Output of a DFT surrogate for known or invented materials (not simulated directly)

1. rhombohedral LaMo2Ga20 (No. 166): ML-r2SCAN predicted E_gap 0.00 eV
2. orthorhombic Y4Pt3Al (No. 25): ML-r²SCAN, quasi-harmonic to first order mean linear thermal expansion coefficient at 300 K from r2SCAN 10.8 ppm/K
3. monoclinic BaAgPaS5 (No. 15): ML-r2SCAN valence-band hole effective mass 1.61 m₀
4. Zr solute in Au at 800 K: ML-r2SCAN free energy of grain boundary segregation -0.18 eV
5. a-Ga40S60: ML-r²SCAN with HSE06's shift (remark: a learned potential made the glass; this method failed a lab check) predicted optical band gap E_g from the Tauc plot 2.57 eV
6. monoclinic K3Rb20NaCl24 (No. 12): ML-r²SCAN+rVV10 electron effective mass 0.44 m₀
7. monoclinic Cs3KFe4H12 (No. 12): ML-r²SCAN+U and HSE06 ε(0) 8.4
8. Y8Hf6Ge5Se10 (P1): ML-HSE06 predicted E_gap 0.00 eV
9. rhombohedral Ta29Ti28Ge7W3N13 (No. 166): ML-r2SCAN electrical resistivity at 300 K 77 μΩ cm
10. Fd-3m Ge(100) on R-3m NaHoS2(0001): ML-r²SCAN+rVV10 with HSE06 band edges (remark: 4f levels left out) valence band step from NaHoS2 to Ge 1.44 eV
11. monoclinic Ca4Mg7Pt6 (0 1 0) surface (No. 12): ML-r2SCAN surface formation energy 0.97 J/m2
12. cubic Hf2MgZnO6 (No. 216): ML-r²SCAN+rVV10 G 66 GPa
13. orthorhombic ErTa3C4 (No. 65): ML-r²SCAN, quasi-harmonic to first order mean linear thermal expansion coefficient at 300 K from r2SCAN 6.3 ppm/K
14. trigonal Nb8Ga4Ni2Mo6C5 (No. 156): ML-r2SCAN ΔE_f -0.40 eV per atom
15. ScTi2Zn3 (P4/mmm): ML-r2SCAN G 53 GPa
16. Cd(0001)/PbF2(111): ML-r²SCAN+rVV10 with HSE06 band edges Φ_Bn 1.87 eV